NaF(100) [Fm-3m]/SrTiO₃(100) [Pm-3m] interface, lattice match 2 by ML-r²SCAN+rVV10 → minimum interfacial distance 2.09 Å
Sc₆Ge₂PS₃ (C2/m) by ML-r2SCAN meta-GGA → Debye temperature 491 K